At the ML-r²SCAN level, monoclinic Au1 Bi1 S2 (space group #15) shows an energy separation ΔE to the next valence band of 0.215 eV. According to ML-r²SCAN, triclinic Ba1 Ge3 O9 Zn2 (space group #2) has an energy separation ΔE to the next valence band of 0.010 eV. According to ML-r²SCAN, orthorhombic Ca2 N3 Pa1 (space group #71) has an energy separation ΔE to the next valence band of 0.214 eV. According to ML-r²SCAN+rVV10, monoclinic TeH27C19Se5N16 (space group #9) has an energy separation ΔE to the next valence band of 0.307 eV.